Estimated by a model fitted to DFT

According to surrogate HSE06, a complex of Hf replacing a Cu atom and a Cl interstitial in Cu2O [Pn-3m] has an energy released by the reaction Hf_Cu(+1) + Cl_i(-1) → Hf_Cu–Cl_i(0) of 1.07 eV. According to ML-estimated HSE06, Sb on Si's site next to vanadium (V, which isn't a vacancy) on Si's site in 4H-SiC [P63mc] has a binding energy (positive if they attract) (between neutral defects) of 1.69 eV. At the ML-estimated HSE06 level, substitutional B on the Hf sublattice next to C in place of one Hf atom in polar orthorhombic HfO2 shows an association energy for B_Hf(+1) + C_Hf(+1) → B_Hf–C_Hf(+2) of 1.64 eV. According to ML-predicted HSE06, a complex of Cl replacing a N atom and the N vacancy in orthorhombic Si2N2O has a binding energy (positive if they attract) (Cl_N(-2) + v_N(-1) → Cl_N–v_N(-3)) of 0.29 eV. According to surrogate HSE06, the first-neighbour pair formed by Al occupying one Si site and an interstitial K atom in β-Si3N4 has a binding energy of the complex formed via Al_Si(-1) + K_i(+1) → Al_Si–K_i(0) of 0.76 eV. According to ML-HSE06, the Mo_Ga-Zn_Ga complex in monoclinic Ga2O3 has a charge-conserving binding energy for Mo_Ga(+1) + Zn_Ga(-1) → Mo_Ga–Zn_Ga(0) of 0.51 eV. At the surrogate HSE06 level, a Ga_O substitution paired with a H interstitial in rhombohedral LaAlO3 shows a complex binding energy, Ga_O(-2) + H_i(+1) → Ga_O–H_i(-1) of 1.25 eV. At the ML-estimated HSE06 level, a P atom occupying a N site beside Li replacing a B atom in hexagonal BN shows a binding energy (Fermi level at the conduction band's bottom) of 0.23 eV. According to ML-HSE06, the Be_Mg-F_O complex in rock-salt MgO has a pair binding energy (Be_Mg(-1) + F_O(+1) + e⁻ → Be_Mg–F_O(-1)) of 1.23 eV. According to ML-predicted HSE06, the As_In-Ni_In pair in zinc-blende InP [F-43m] has a binding energy, neutral complex from neutral partners of 0.95 eV. According to surrogate HSE06, Hf in place of one Al atom paired with Li in place of one Al atom in corundum (Al2O3) has a binding energy (positive if they attract) (between neutral defects) of 6.54 eV. According to estimated HSE06, one N atom in an interstitial position next to the H interstitial in monoclinic ZrO2 [P21/c] has a binding energy of the complex formed via H_i(-1) + N_i(-2) → H_i–N_i(-3) of -0.13 eV. At the estimated HSE06 level, a complex of Na substituting for Ga and the F-on-N substitution at nearest-neighbour separation in α-GaN shows a complex binding energy for total charge 0 of 2.99 eV. At the estimated HSE06 level, S at a site normally held by N directly beside Sb on the Al sublattice in wurtzite AlN [P63mc] shows a neutral binding energy of 1.16 eV. At the surrogate HSE06 level, Hf replacing an In atom paired with W substituting for In in bixbyite In2O3 shows a binding energy for E_F pinned at the host's own trapped hole's level of -0.91 eV. At the estimated HSE06 level, the Br_As-Ca_B complex in zinc-blende BAs shows a binding energy at E_F = mid-gap of 1.76 eV. According to surrogate HSE06, Te on C's site next to interstitial H in diamond (C) has a binding energy (attraction positive) for Te_C(+2) + H_i(0) → Te_C–H_i(+2) of 0.06 eV. According to ML-estimated HSE06, Si on Sn's site next to interstitial Mn in rutile SnO2 has a complex binding energy with E_F at the valence band's top of 0.62 eV. At the ML-predicted HSE06 level, a nearest-neighbor pair of a Cl interstitial and Y substituting for Si in diamond cubic Si shows a binding energy (attraction positive) for Y_Si(-1) + Cl_i(+1) → Y_Si–Cl_i(0) of 1.09 eV. According to surrogate HSE06, Fe substituting for Ga next to a missing Ga atom in crystalline InGaZnO4, with Ga and Zn ordered in rows has a binding energy (positive if they attract) (Fe_Ga(0) + v_Ga(-2) → Fe_Ga–v_Ga(-2)) of 0.37 eV. According to ML-predicted HSE06, Ba on Ga's site next to interstitial H in ZB GaAs has a binding energy for Ba_Ga(0) + H_i(+1) → Ba_Ga–H_i(+1) of 0.66 eV. At the ML-HSE06 level, a single C atom replacing O and substitutional Ag on the Sn site on neighbouring sites in litharge-type SnO shows a pair binding energy (Ag_Sn(+1) + C_O(0) + h⁺ → Ag_Sn–C_O(+2)) of 1.79 eV. At the ML-predicted HSE06 level, interstitial O next to Cl occupying one O site in hexagonal La2O3 [P-3m1] shows a binding energy with the Fermi level at mid-gap of 0.83 eV. According to surrogate HSE06, a nearest-neighbor pair of a vacancy on the Si site and a Cd_Si substitution in alpha-quartz SiO2 [P3221] has a binding energy (Fermi level at the conduction band's bottom) of -2.51 eV.